ML-r2SCAN predicts that intermetallic HfZr₂Pt₄Sn₄ in I4̄2m has an εs of 20.

ML-r2SCAN+rVV10, from the Fermi surface gives the scandium zirconium nitride Sc₃ZrN in P6₃/mmc an average plasma frequency ωp of 2.2 eV.

ML-r2SCAN+rVV10 predicts that Si-Mg-O-N glass (cation ratio Si:Mg = 66:34, N/(N+O) = 0.18) (remark: a learned potential made the glass) has a mass density ρm of 2.7 g/cm³.

ML-r2SCAN gives La-Hf-Lu-O-N glass (cation ratio La:Hf:Lu = 83:12:5, N/(N+O) = 0.23) (remark: a learned potential made the glass) a DC dielectric constant of 26.

ML-r2SCAN predicts that HfSb3Te16Ir3Rh in P-3m1 has an enthalpy of formation of -0.3 eV per atom.

ML-r2SCAN+rVV10 predicts that Cs3RbAl2H6 in P-3m1 has a predicted band-gap energy of 1.4 eV.

ML-r2SCAN+rVV10 predicts that Sr(NH₃)₂(SH₄)F₄·H₂O in P1 has an enthalpy of formation of -1.3 eV per atom.

ML-r2SCAN with hybrid band edges gives amorphous Pr0.5Ga0.5O1.09N0.27 on 4H-SiC (remark: a learned potential made the glass; this method failed a lab check; 4f levels left out) an electron tunneling barrier of -0.2 eV.

ML-r2SCAN gives the (010) surface of BaRhZn2 in Cmcm a work function Φ of 1.9 eV.

ML-r2SCAN+rVV10 gives the bismuth sulfide Bi₅S₇ in C2/m a predicted band-gap energy of 0.0 eV.

ML-HSE06 predicts that F₃GaIn₅O₉Tl in P1 has an enthalpy of formation of -1.8 eV per atom.

ML-r2SCAN+rVV10 predicts that HfSbTe₄ in P4/mcc has a predicted band-gap energy of 0.0 eV.

ML-r2SCAN with HSE06's shift gives barium boron yttrium oxide glass (B/(Ba+B+Y) = 0.13, Y/(Ba+B+Y) = 0.07) (remark: a learned potential made the glass; this method failed a lab check) a predicted E_Tauc of 3.8 eV.

ML-r2SCAN+rVV10 predicts that Ag₂AuIn₆S₁₈Sb₃ in P6₃/m has an average lattice thermal conductivity κL at room temperature without isotope scattering (Boltzmann transport equation, r2SCAN) of 0.7 W/m-K.

ML-r2SCAN gives Co₃FeMnSnTb₂ in Fmm2 a modulus of elasticity in shear of 45 GPa.

ML-r2SCAN+U predicts that a neutral O vacancy (VO) in AlMn₂Na₄O₁₂Sc₃Sr₂ in P2 (oxygen chemical potential at its upper limit) has a defect formation energy of 6.4 eV.